Values estimated by a neural network for possibly hypothetical materials (not calculations)

With ML-r²SCAN, we obtain for CuGa6Rh2Y6 in Pm a Young's modulus of 107 GPa.
With ML-r²SCAN+rVV10 shifted to the HSE06 gap, we obtain for BrClCs2F2H2 in P4/mmm a refractive index at long wavelengths of 1.57.
With ML-r²SCAN, we obtain for Y2NiZn in Amm2 a spin polarisation of current of 1 %.
With ML-r²SCAN, we obtain for GaGe in Cm a reflectance (dip in reflectance) of 51 %.
Calculations on InNiS in P21/c with ML-r²SCAN+rVV10 yield a rms Fermi velocity of 2.4 ×10⁵ m/s.
Calculations on LaAcO2Te in I4mm with ML-r²SCAN shifted to the HSE06 gap with spin–orbit coupling yield a refractive index at 589 nm (across c) of 2.7.
With ML-r²SCAN+rVV10, we obtain for CuPd (110)/NaTaO3 (120) (orthorhombic perovskite structure) (remark: this method failed a lab check) a contact angle of 126 degrees.
Calculations on La3Co3Bi in P21/m with ML-r²SCAN yield a mean interband ε2 from 800 to 2500 nm of 27.
With ML-r²SCAN shifted to the HSE06 gap, we obtain for BiO6SbSi in P-31c a refractive index at 589 nm (across c) of 2.1.
With ML-r²SCAN, we obtain for Ca3Rh2Sr2 in C2/m a highest plasma frequency of 3.1 eV.
With ML-r²SCAN with HSE06 band edges, we obtain for Sb_Sn in O3SnZn in R3c (growth conditions most conducive to defect formation) (remark: further charges may be stable) a formation energy with Fermi level at valence band top (charge +1) of -3.1 eV.
With ML-r²SCAN+rVV10, we obtain for Ga2SbSr in P21/m an elastic constant (C33) of 80 GPa.
With ML-r²SCAN+rVV10, we obtain for Os(0001) on Al-ended Nb2AlC(0001) (211 MAX structure) (remark: this method failed a lab check) a work of adhesion (at most twice the metal's surface energy) of 4.7 J/m².
With ML-r²SCAN, we obtain for Ga8La3N in P3m1 a width of hyperbolic range of 0.00 eV.
Calculations on Cu4FeO4 in I-42m with ML-r²SCAN yield a states at Fermi level of 0.24 per eV per atom.
Calculations on Au4Cs3F16Rb in I4/mcm with ML-r²SCAN shifted to the HSE06 gap yield a refractive index at 589 nm (across c) of 1.6.